Please note that all values here are machine-learned estimates of the indicated method's results, not actual calculations or measurements. Some random noise has been added.

For the first-neighbour pair formed by Li substituting for Si and the C interstitial in Si, the ML-predicted HSE06 pair binding energy (energy of the isolated neutral defects minus that of the neutral pair) is 3.8 eV.
ML-predicted r2SCAN puts the segregation energy per dopant atom for the Mo interstitial at the plane of contact between SrGe (relaxed from COD 2311053) and Si(110) (remark: an idealized interface) at about -1.67 eV.
With ML-predicted r2SCAN, the interfacial dopant segregation energy for Ge occupying one Si site at the interface between Ti3Pt5 and Si(111) (remark: an idealized interface) is -0.14 eV.
Checked the ML-predicted r2SCAN segregation energy (minimum dopant energy over interface sites minus its energy within the semiconductor) for one Pd atom in an interstitial position at the interface of Si(111) with an overlayer of VCoSi (remark: an idealized interface) and got about -1.78 eV.
The entry for the 1NN complex of S on the Si sublattice with the Pt-on-Si substitution in SiGe (F-43m) records the ML-predicted HSE06 pair binding energy (energy of the isolated neutral defects minus that of the neutral pair) as 1.35 eV.
Turning to Ga(010)/FeSi-type CoSi(001) with F at a dose of 8.4e14 cm^-2 between film and substrate (remark: this method has passed no lab check, and failed one on pairs that react), the ML-predicted r2SCAN+rVV10 relaxed separation work amounts to 1.58 J/m².
The interfacial segregation energy (energy at the preferred interface site, taking the semiconductor interior as zero) for F at an interstitial site at the interface that Si(111) forms with Pb (fcc) (remark: an idealized interface), according to ML-predicted r2SCAN, is -2.3 eV.
If you need the pair binding energy (neutral charge states, negative if unbound) for SiGe (F-43m) containing Co occupying one Si site and the Li_Si substitutional defect as nearest neighbours, ML-predicted HSE06 gives about 0.5 eV.
According to ML-predicted HSE06, the defect binding energy (pair and separate parts all uncharged, positive means bound) for the 1NN complex of a single Fe atom replacing B with one Se atom in place of a host As atom in BAs (F-43m) equals 0.8 eV.
The interface segregation energy (referenced to the dopant inside the semiconductor, negative if the best interface site attracts it) for Te at a site normally held by Si at the Si(001) face beneath a layer of Lu (remark: an idealized interface), according to ML-predicted r2SCAN, is about -3.15 eV.
Our ML-predicted r2SCAN estimate of the bulk-to-interface transfer energy (dopant energy at the best interface site minus that in the semiconductor) for a single Al atom replacing Si at the Si(110) face beneath a layer of Ca (remark: an idealized interface) is -0.81 eV.
Method: ML-predicted HSE06; property: pairing energy (isolated neutral defects minus neutral pair, positive if bound); structure: WS2 (P63/mmc) in which the S vacancy has captured the Ag interstitial; value: 2.18 eV.
Evaluating the defect-pair binding energy for germanium with W at a site normally held by Ge sitting right next to Cl substituting for Ge (remark: all defects neutral) with ML-predicted HSE06 gives 1.9 eV.
The entry for an interstitial vanadium atom sitting between the W film and the SiGe(110) surface (remark: an idealized interface) records the ML-predicted r2SCAN dopant segregation energy (positive if the dopant prefers the semiconductor interior to every interface site) as -2.42 eV.
Result for interstitial Ag at the boundary between Si(111) and a film of ErS (remark: an idealized interface), ML-predicted r2SCAN level, interfacial dopant segregation energy: about -2.91 eV.
The table lists the ML-predicted r2SCAN+rVV10 interfacial work of separation (both surfaces relaxed, impurity retained by the one that binds it more strongly) for the TiAl(101)/olivine-type BeAl2O4(101) junction incorporating 0.81 ML of H (remark: this method failed a lab check: a work of adhesion's change between two substrates) as 0.80 J/m2.
Evaluating the solute segregation energy (energy with the dopant at its preferred interface site less that with it in the semiconductor) for the amorphous AlO1.29N0.14/Si(001) heterointerface hosting the Be_Si substitutional defect (remark: an idealized interface; a learned potential made the glass) with ML-predicted r2SCAN gives about -0.7 eV.
The relaxed separation work (lower of the values for leaving the impurity on the film or on the substrate) for TiSi2(111) (C54 structure) coated with Al3Sc(111), with 4.5e14 H atoms per square centimetre at the boundary (remark: not checked against measurements), according to ML-predicted r2SCAN, is 1.2 J/m².
